intermetallic Rh2Sn (Pnma) by ML-r2SCAN => Poisson's ratio 0.346
BaNi12H6 (C2) by ML-r2SCAN => Poisson's ratio 0.313
intermetallic HoNi4Zn8 (I4/mmm) by ML-r2SCAN => Poisson's ratio 0.318
intermetallic NaPtGa2 (Cmcm) by ML-r2SCAN => Poisson's ratio 0.310
Sr3Ni2As3 (strontium nickel arsenide) (R-3m) by ML-r2SCAN => Poisson's ratio 0.259
intermetallic WCo6Ga5 (Cmmm) by ML-r2SCAN => Poisson's ratio 0.301
Yb2Pd2O7 (ytterbium palladium oxide) (Fd-3m) by ML-r2SCAN => Poisson's ratio 0.288
ScGa3Cu3Pt6Rh2 (C2) by ML-r2SCAN => Poisson's ratio 0.354
LiHgAsO4 (I-4) by ML-r2SCAN => Poisson's ratio 0.341
intermetallic K3PtIn (P-6m2) by ML-r2SCAN => Poisson's ratio 0.344
ScRuAsO (P4/nmm) by ML-r2SCAN => Poisson's ratio 0.335
Sr5TeS4 (I4/m) by ML-r2SCAN+rVV10 => Poisson's ratio 0.228
CuV (Cmmm) by ML-r2SCAN => Poisson's ratio 0.351
NiAl4Ga5 (P4/mmm) by ML-r2SCAN => Poisson's ratio 0.394
TiRhGe (titanium rhodium germanide) (Pnma) by ML-r2SCAN => Poisson's ratio 0.321
intermetallic Ag15Sn4 (I-43d) by ML-r2SCAN => Poisson's ratio 0.356
TaVMn2S8 (tantalum vanadium manganese sulfide) (Pmm2) by ML-r2SCAN+rVV10 => Poisson's ratio 0.243
Y3HfBi5 (P63/mcm) by ML-r2SCAN+rVV10 => Poisson's ratio 0.298
C4H6ClP3Mn (P2_1/c) by ML-r2SCAN+rVV10 => Poisson's ratio 0.276
Y3As5O12 (I-43m) by ML-r2SCAN => Poisson's ratio 0.250
Ag3AuTe2 (silver gold telluride) (P-1) by ML-r2SCAN+rVV10 => Poisson's ratio 0.375
Nb2PSe2 (R3m) by ML-r2SCAN => Poisson's ratio 0.249
Rh2GaAs (rhodium gallium arsenide) (P2_1) by ML-r2SCAN+rVV10 => Poisson's ratio 0.336
La2NPd3Sn4 (P-4m2) by ML-r2SCAN => Poisson's ratio 0.374